Properties predicted by machine learning for materials that may not exist (not first-principles results)

With ML-r²SCAN+rVV10, we obtain for a neutral Se vacancy defect (Vac_Se) in HfSnSe₃ (Pnma) (Se-rich) a formation energy of 2.8 eV.
Calculations on a neutral O vacancy defect (Vac_O) in beta-pyrochlore CsW₂O₆ (O-rich) with ML-r²SCAN+rVV10 yield a formation energy of 5.0 eV.
Calculations on a neutral Sc vacancy defect (Vac_Sc) in Sc₄MgGa₅ (P4/mmm) (Sc-rich) with ML-r2SCAN yield a formation energy of 1.1 eV.
With ML-r2SCAN, we obtain for a neutral Ni vacancy defect (Vac_Ni) in YNiRhB₂C (Pmmm) (Ni-rich) a formation energy of 1.8 eV.
Calculations on a neutral S vacancy defect (Vac_S) in CeThS₄ (P4/mmm) (S-rich) with ML-r2SCAN yield a formation energy of 1.8 eV.
With ML-r2SCAN, we obtain for a neutral Nb vacancy in Cu6TaNbTe8 (C2/m) (Nb-rich) a formation energy of 3.7 eV.
With ML-r2SCAN, we obtain for a neutral O vacancy in Ni2AlO4 (Fd-3m) (O-rich) a formation energy of 3.0 eV.
With ML-r2SCAN, we obtain for a neutral O vacancy defect (Vac_O) in NaTa₂O₄(AsO₄) (P2₁/c) (O-rich) a formation energy of 2.4 eV.
Calculations on a neutral Fe vacancy in Mo3Fe (Pm-3n) (Fe-rich) with ML-r2SCAN yield a formation energy of 2.6 eV.
Calculations on a neutral Te vacancy defect (Vac_Te) in Zn₂Cd₂Te₃S (P4̄3m) (Te-rich) with ML-r2SCAN yield a formation energy of 2.7 eV.
Calculations on a neutral Mo vacancy defect (Vac_Mo) in MoRu₃B₄ (Cmmm) (Mo-rich) with ML-r2SCAN yield a formation energy of 1.9 eV.
With ML-r2SCAN, we obtain for a neutral Cu vacancy defect (Vac_Cu) in CuNi₄InSe₈ (P1̄) (Cu-rich) a formation energy of 0.7 eV.
With ML-r2SCAN, we obtain for a neutral B vacancy defect (Vac_B) in Hf₃FeB₇ (Cmcm) (B-rich) a formation energy of 1.3 eV.
With ML-r2SCAN, we obtain for a neutral S vacancy defect (Vac_S) in Sc₄Mn₂Cd₃Te₂S₉ (P2₁/m) (S-rich) a formation energy of 3.1 eV.
With ML-r²SCAN+rVV10, we obtain for a neutral S vacancy defect (Vac_S) in HgGa₂S₂ (P6₃/mmc) (S-rich) a formation energy of 2.8 eV.
Calculations on a neutral Be vacancy defect (Vac_Be) in GaBe (F4̄3m) (Be-rich) with ML-r²SCAN+rVV10 yield a formation energy of -0.2 eV.
Calculations on a neutral Cu vacancy defect (Vac_Cu) in MgCuAs (Pnma) (Cu-rich) with ML-r2SCAN yield a formation energy of -0.3 eV.
Calculations on a neutral O vacancy in Ba3Sb2O8 (R-3m) (O-rich) with ML-r2SCAN yield a formation energy of 2.3 eV.
With ML-r2SCAN, we obtain for a neutral Bi vacancy defect (Vac_Bi) in CaPdBi₃ (Amm2) (Bi-rich) a formation energy of 0.5 eV.
With ML-r2SCAN, we obtain for a neutral N vacancy defect (Vac_N) in LaN (Fm3̄m) (N-rich) a formation energy of 2.1 eV.
With ML-r2SCAN, we obtain for a neutral Rh vacancy defect (Vac_Rh) in ScRh (Pm3̄m) (Rh-rich) a formation energy of 2.5 eV.
Calculations on a neutral Al vacancy defect (Vac_Al) in HfNiAl₂ (P4/nmm) (Al-rich) with ML-r2SCAN yield a formation energy of 2.3 eV.
Calculations on a neutral Mo vacancy defect (Vac_Mo) in Mg₃MnMo₂Se₈ (P1̄) (Mo-rich) with ML-r2SCAN yield a formation energy of 3.1 eV.
With ML-r²SCAN+rVV10, we obtain for a neutral Mg vacancy in MgBeSe2 (R3m) (Mg-rich) a formation energy of 4.8 eV.
With ML-PBEsol, we obtain for a neutral Sr vacancy defect (Vac_Sr) in Sr₁₈CaCu₃Ni₂ (P3̄1c) (Sr-rich) a formation energy of 1.0 eV.
Calculations on a neutral Zr vacancy in PaZrSn (P4mm) (Zr-rich) with ML-r2SCAN yield a formation energy of 2.2 eV.
With ML-r2SCAN, we obtain for a neutral O vacancy defect (Vac_O) in Mg₂ZrO₄ (I4/mmm) (O-rich) a formation energy of 6.0 eV.
Calculations on a neutral As vacancy defect (Vac_As) in Sr₂As (P6₃/mmc) (As-rich) with ML-r2SCAN yield a formation energy of 3.6 eV.
Calculations on a neutral N vacancy defect (Vac_N) in Nd₂BiN₂ (I4/mmm) (N-rich) with ML-r²SCAN+rVV10 yield a formation energy of 1.0 eV.
With ML-r²SCAN+rVV10, we obtain for a neutral Tl vacancy defect (Vac_Tl) in Cs₈RbNb₄Tl₃S₁₆ (Cc) (Tl-rich) a formation energy of 2.1 eV.
With ML-r2SCAN, we obtain for a neutral N vacancy defect (Vac_N) in Ti₃WN₆ (R3) (N-rich) a formation energy of 1.4 eV.
With ML-r²SCAN+rVV10, we obtain for a neutral Ti vacancy in LiTi2O2N (P63/mmc) (Ti-rich) a formation energy of 2.7 eV.